V3WRu2 (P4/mmm) / ML-r2SCAN meta-GGA / resistivity–mean free path product along the worst axis 17.1 ×10⁻¹⁶ Ω m²
Sr2MgPt2In3 (Cm) / ML-r2SCAN meta-GGA / resistivity–mean free path product along the worst axis 30.5 ×10⁻¹⁶ Ω m²
V2CuAu3 (P63/mmc) / ML-r2SCAN meta-GGA / resistivity–mean free path product along the worst axis 28.1 ×10⁻¹⁶ Ω m²
HfSc8Ta3NiAg3C8 (P-1) / ML-r2SCAN meta-GGA / resistivity–mean free path product along the worst axis 64 ×10⁻¹⁶ Ω m²
Dy2Ir2Ga (C2/c) / ML-r2SCAN meta-GGA / resistivity–mean free path product along the worst axis 37.0 ×10⁻¹⁶ Ω m²
Ti5AuNi4 (P-1) / ML-r2SCAN meta-GGA / resistivity–mean free path product along the worst axis 25.3 ×10⁻¹⁶ Ω m²
Zr3Au4Al4 (Immm) / ML-r2SCAN meta-GGA / resistivity–mean free path product along the worst axis 52 ×10⁻¹⁶ Ω m²
ZnGe4Sn (C2/m) / ML-r2SCAN meta-GGA / resistivity–mean free path product along the worst axis 129 ×10⁻¹⁶ Ω m²
TaMo7Ge16 (P-1) / ML-r2SCAN meta-GGA / resistivity–mean free path product along the worst axis 58 ×10⁻¹⁶ Ω m²
Ni5Cu2Ga (I4/mmm) / ML-r2SCAN meta-GGA / resistivity–mean free path product along the worst axis 13.3 ×10⁻¹⁶ Ω m²
NdPt3B2 (P6/mmm) / ML-r2SCAN meta-GGA / resistivity–mean free path product along the worst axis 17.2 ×10⁻¹⁶ Ω m²
Pd4AuBi (P4/mmm) / ML-r2SCAN meta-GGA / resistivity–mean free path product along the worst axis 15.2 ×10⁻¹⁶ Ω m²
LaRuGa4 (Pmma) / ML-r2SCAN meta-GGA / resistivity–mean free path product along the worst axis 26.6 ×10⁻¹⁶ Ω m²
LaYRu2Ge4 (Immm) / ML-r2SCAN meta-GGA / resistivity–mean free path product along the worst axis 47.1 ×10⁻¹⁶ Ω m²
Sc2PtO (Cmcm) / ML-r2SCAN meta-GGA / resistivity–mean free path product along the worst axis 52 ×10⁻¹⁶ Ω m²
La2ZnIn3 (Fmmm) / ML-r2SCAN meta-GGA / resistivity–mean free path product along the worst axis 28.8 ×10⁻¹⁶ Ω m²
V2NiPdC (P4/mmm) / ML-r2SCAN meta-GGA / resistivity–mean free path product along the worst axis 15.1 ×10⁻¹⁶ Ω m²
Ca2Zn5Ru2W (R3) / ML-r2SCAN meta-GGA / resistivity–mean free path product along the worst axis 37.1 ×10⁻¹⁶ Ω m²
Ga2Li3 (C2/m) / ML-r2SCAN meta-GGA / resistivity–mean free path product along the worst axis 22.8 ×10⁻¹⁶ Ω m²
BaPdAu2 (I-42d) / ML-r2SCAN meta-GGA / resistivity–mean free path product along the worst axis 46.2 ×10⁻¹⁶ Ω m²
Ba7Al2P2 (Cmmm) / ML-r2SCAN meta-GGA / resistivity–mean free path product along the worst axis 163 ×10⁻¹⁶ Ω m²
Zr3Ir2NiZn3 (P-62m) / ML-r2SCAN meta-GGA / resistivity–mean free path product along the worst axis 20.9 ×10⁻¹⁶ Ω m²
Y2MgIn3 (Cmmm) / ML-r2SCAN meta-GGA / resistivity–mean free path product along the worst axis 24.8 ×10⁻¹⁶ Ω m²
SmGe2Co2 (P4/nmm) / ML-r2SCAN meta-GGA / resistivity–mean free path product along the worst axis 34.3 ×10⁻¹⁶ Ω m²